Properties predicted by machine learning for possibly hypothetical materials (not first-principles results).

monoclinic Bi5Be8Th10Y15S12 in C2/m was studied in ML-r2SCAN+rVV10, where its unscreened plasma energy (minimum over polarisation directions) equals 1.35 eV.

orthorhombic InNi2Yb2 in Cmmm was studied in ML-r2SCAN, where its unscreened plasma energy (minimum over polarisation directions) equals 2.84 eV.

Within ML-r2SCAN, cubic AlCuPdRh in F-43m is found to have an unscreened plasma energy (minimum over polarisation directions) of 4.91 eV.

rhombohedral Ge3Hf2Rh7 in R-3m was studied in ML-r2SCAN, where its unscreened plasma energy (minimum over polarisation directions) equals 2.45 eV.